Predictions of a model fitted to DFT for possibly hypothetical materials

Calculations on RaLi$_8$LaSb$_3$Te$_2$ in Aea2 with ML-r²SCAN+SOC yield a spin-splitting coefficient α$_{CB}$ of 0.1253 eV Å.
Calculations on Sr$_3$Ga$_2$(TeO$_3$)$_6$ in R$\bar{3}$c with ML-r²SCAN+SOC yield a spin-splitting coefficient α$_{CB}$ of 0.0000 eV Å.
Calculations on sodium potassium silver chloride (Na$_3$KAg$_4$Cl$_8$) in P1 with ML-r²SCAN+SOC yield a spin-splitting coefficient α$_{CB}$ of 0.0558 eV Å.
With ML-r²SCAN+SOC, we obtain for barium lithium zinc fluoride (BaLi$_2$ZnF$_6$) in P2$_1$/c a spin-splitting coefficient α$_{CB}$ of 0.0000 eV Å.
With ML-r²SCAN+SOC, we obtain for Mg2B2O5 in P21/c a spin-splitting coefficient α$_{CB}$ of 0.0000 eV Å.
With ML-r²SCAN+SOC, we obtain for C$_4$H$_{12}$BrP in P6$_3$mc a spin-splitting coefficient α$_{CB}$ of 0.0657 eV Å.
Calculations on Rb$_2$Mg(SeO$_3$)$_2$ in C2/m with ML-r²SCAN+SOC yield a spin-splitting coefficient α$_{CB}$ of 0.0000 eV Å.
Calculations on potassium rubidium gallium fluoride (K$_2$RbGaF$_6$) in Fm$\bar{3}$m with ML-r²SCAN+SOC yield a spin-splitting coefficient α$_{CB}$ of 0.0000 eV Å.
With ML-r²SCAN+SOC, we obtain for Na6Sn2Se7 in C2/c a spin-splitting coefficient α$_{CB}$ of 0.0000 eV Å.
With ML-r²SCAN+SOC, we obtain for RaTc2O8 in R-3 a spin-splitting coefficient α$_{CB}$ of 0.0000 eV Å.
With ML-r²SCAN+SOC, we obtain for C$_{30}$H$_{28}$Cl$_2$As$_4$O$_2$Pt in P$\bar{1}$ a spin-splitting coefficient α$_{CB}$ of 0.0000 eV Å.
With ML-r²SCAN+SOC, we obtain for CsRe$_3$O$_6$F$_{10}$ in Pmmm a spin-splitting coefficient α$_{CB}$ of 0.0000 eV Å.
Calculations on ScHf2F11 in Ibam with ML-r²SCAN+SOC yield a spin-splitting coefficient α$_{CB}$ of 0.0000 eV Å.
Calculations on orthorhombic K₃LuSb₂ in Ibam with ML-r²SCAN+SOC yield a spin-splitting coefficient α$_{CB}$ of 0.0000 eV Å.
Calculations on actinium molybdenum oxide (Ac$_2$MoO$_6$) in I4$_1$/acd with ML-r²SCAN+SOC yield a spin-splitting coefficient α$_{CB}$ of 0.0000 eV Å.
With ML-r²SCAN+SOC, we obtain for CsTeF5 in Pbcm a spin-splitting coefficient α$_{CB}$ of 0.0000 eV Å.
Calculations on TmYO$_2$(O$_2$) in Cm with ML-r²SCAN+SOC yield a spin-splitting coefficient α$_{CB}$ of 0.1167 eV Å.
With ML-r²SCAN+SOC, we obtain for rubidium lithium aluminum antimonide (Rb$_2$LiAlSb$_2$) in Ibam a spin-splitting coefficient α$_{CB}$ of 0.0000 eV Å.
Calculations on C$_{13}$H$_{10}$CrS$_5$ in P$\bar{1}$ with ML-r²SCAN+SOC yield a spin-splitting coefficient α$_{CB}$ of 0.0000 eV Å.
With ML-r²SCAN+SOC, we obtain for cesium thallium hafnium fluoride (CsTlHfF$_6$) in P$\bar{1}$ a spin-splitting coefficient α$_{CB}$ of 0.0000 eV Å.
Calculations on C$_{22}$H$_{22}$Pt$_4$ in P$\bar{1}$ with ML-r²SCAN+SOC yield a spin-splitting coefficient α$_{CB}$ of 0.0000 eV Å.
With ML-r²SCAN+SOC, we obtain for Mg2Al2O5 in P-3m1 a spin-splitting coefficient α$_{CB}$ of 0.0000 eV Å.
Calculations on lithium bismuth magnesium oxide (LiBiMgO$_4$) in Imma with ML-r²SCAN+SOC yield a spin-splitting coefficient α$_{CB}$ of 0.0000 eV Å.
Calculations on potassium tantalum sulfide (K$_3$TaS$_3$) in C2/m with ML-r²SCAN+SOC yield a spin-splitting coefficient α$_{CB}$ of 0.0000 eV Å.
With ML-r²SCAN+SOC, we obtain for C$_{12}$H$_{17}$Cl$_3$N$_2$Pt in P$\bar{1}$ a spin-splitting coefficient α$_{CB}$ of 0.0000 eV Å.
Calculations on cesium sodium chloride (CsNa$_2$Cl$_3$) in Pmmn with ML-r²SCAN+SOC yield a spin-splitting coefficient α$_{CB}$ of 0.0000 eV Å.
Calculations on Ba4TeSe2O in Imma with ML-r²SCAN+SOC yield a spin-splitting coefficient α$_{CB}$ of 0.0000 eV Å.
Calculations on Tl3SnTe9Au3O3 in P-1 with ML-r²SCAN+SOC yield a spin-splitting coefficient α$_{CB}$ of 0.0000 eV Å.
Calculations on potassium yttrium tin hydride (KYSnH$_6$) in P2$_1$2$_1$2$_1$ with ML-r²SCAN+SOC yield a spin-splitting coefficient α$_{CB}$ of 0.1641 eV Å.
With ML-r²SCAN+SOC, we obtain for Ca$_3$La$_2$P$_{10}$O$_{30}$ in P312 a spin-splitting coefficient α$_{CB}$ of 0.0692 eV Å.
Calculations on C$_7$H$_{10}$FV$_3$O$_3$Se in P$\bar{1}$ with ML-r²SCAN+SOC yield a spin-splitting coefficient α$_{CB}$ of 0.0000 eV Å.
Calculations on K2RaP2O7 in C2/c with ML-r²SCAN+SOC yield a spin-splitting coefficient α$_{CB}$ of 0.0000 eV Å.